Neural-network predictions for real and hypothetical materials:

## Ti2CoIr2CuPt2 (No. 115)
ML-DFT-r2SCAN results
product of electrical resistivity ρ and carrier mean free path λ: 19.3 ×10⁻¹⁶ Ω m²

## GaSiO2 (Amm2)
ML-DFT-r2SCAN results
magnetization M: 0.000 μB per atom

## ScAuPtSb (No. 216)
ML-DFT-r2SCAN results
reflectance R(λ_dip): 42.7 %

## MoPd2Y2 (No. 164)
ML-DFT-r2SCAN results
interband contribution to ε_2 at 1 eV: 33.6